Estimated by a model fitted to DFT

P on the Ni site paired with a Ni vacancy in fluorite-type NiSi2 was studied in surrogate r2SCAN, where its rate-limiting migration barrier equals 2.78 eV.
Within ML-predicted HSE06, interstitial Sc directly beside substitutional Nb on the Sc site in bixbyite Sc2O3 is found to have a binding energy (positive if they attract) (Nb_Sc(-1) + Sc_i(0) → Nb_Sc–Sc_i(-1)) of 1.94 eV.
Within surrogate HSE06, the Ta-on-C substitution and F at a site normally held by C side by side in beta-SiC is found to have an association energy for F_C(+1) + Ta_C(+1) + 2 e⁻ → F_C–Ta_C(0) of 1.17 eV.
Within estimated HSE06, the Li_Hf-Lu_Hf pair in polar orthorhombic HfO2 is found to have a binding energy for all-neutral constituents of 1.06 eV.
Boron at a silicon site next to substitutional copper on the silicon sublattice in α-quartz SiO2 was studied in ML-estimated HSE06, where its complex binding energy for total charge -4 equals -1.94 eV.
Within ML-r2SCAN, the Se interstitial carrying total charge 0 in diamond is found to have a diffusion barrier of 5.12 eV.
La on the Al sublattice immediately neighbouring F on the As sublattice in zinc-blende AlAs (F-43m) was studied in estimated HSE06, where its binding energy (positive if they attract) (F_As(+2) + La_Al(0) → F_As–La_Al(+2)) equals 1.12 eV.
As hopping via vacancies in Al2O3 (C2/m) (θ-phase, on O's site, paired with a vacancy of O, charge +3) was studied in surrogate r2SCAN, where its hopping barrier for long-range diffusion equals 2.64 eV.